Every entry in this file is a machine-learned estimate of what the listed functional would return, not a calculated or measured result. Some random noise has been added.

[ML-HSE] The binding energy (positive if they attract) (between neutral defects) for Be on Ge's site next to Li on Ge's site in zinc-blende SiGe (F-43m, an ordered alloy) is 0.9 eV.
Note on a defect pair of a S atom occupying an O lattice site and a vanadium atom occupying a Mg lattice site in rocksalt MgO: binding energy (positive if they attract) (between neutral defects) with ML-HSE is 0.67 eV.
With the ML-HSE functional, the binding energy Eb (neutral pair from neutral constituents, > 0 is attractive) for the Y-Nb pair (Y(Ge)–Nb(Ge)) in diamond-cubic germanium (No. 227) works out to 3.05 eV.
If ML-HSE is used for the complex formed when Pd at an interstitial site joins a vacancy whose nearest neighbours include three C in α-Ge, the resulting interstitial trapping energy (energy before capture minus energy after, neutral charge states throughout) is 3.16 eV.
The ML-HSE value of the binding energy for neutral pair from neutral constituents (> 0 is attractive) for interstitial vanadium next to interstitial Zr in zinc-blende SiGe (F-43m, an ordered alloy) is about 1.2 eV.
ML-HSE | As on the Se sublattice next to an adsorbed Mn atom in WSe2 monolayer (remark: all defects neutral) | defect-pair binding energy | 2.2 eV
The interface segregation energy (lowest-energy interface site minus semiconductor bulk site) for the La/Si (111) interface with one H atom in an interstitial position (remark: an idealized interface), according to ML-r²SCAN, is about -2.23 eV.
For reference, the ML-r²SCAN interfacial work of separation (both surfaces relaxed, impurity retained by the one that binds it more strongly) for Rh (111) bonded to baddeleyite-type ZrO2 (-111) with Cl at a coverage of 0.60 ML in between (remark: not checked against measurements) is about 0.1 J m-2.
In ML-r2SCAN+rVV10, the interfacial work of separation associated with the Na (110)/rock salt-type TaN (001) junction incorporating 1.7 atoms of H per square nanometre (remark: this method has passed no lab check, and failed one on pairs that react) is about 0.96 J m-2.
The ML-HSE data give the association energy (positive means attraction) for neutral defects for the Sc_i–V_S center in zinc-blende ZnS as 2.7 eV.
The best-site segregation energy that ML-r²SCAN assigns to a single Al interstitial at the boundary between SiGe (001) and a film of Zr5Ge3 (remark: an idealized interface) is -3.1 eV.
The entry for substitutional F on the C site adjacent to a Li interstitial defect in zinc blende carborundum records the ML-HSE binding energy of the complex for neutral defects (> 0 is attractive) as 0.99 eV.
Entry for C49-type TiSi2 (111) covered first with C at 2.9 atoms per nm² and then with Al3Sc (111) (remark: this method has passed no lab check, and failed one on pairs that react): ML-r2SCAN+rVV10 relaxed work of adhesion = about 2.47 J m-2.
With ML-HSE, the binding energy (positive if they attract) (between neutral defects) for F on O's site next to interstitial Hf in bixbyite In2O3 (Ia-3) is -0.8 eV.
The ML-HSE result for the defect-pair binding energy of the 1NN complex of Te on the S sublattice with an adsorbed Zn atom in WS2 monolayer (remark: all defects neutral) is 0.66 eV.
If you need the complex binding energy (> 0 is attractive) for neutral pair from neutral constituents for the calcium–iron complex (Ca_Ge–Fe_i) in germanium (Ge), ML-HSE gives about 2.0 eV.
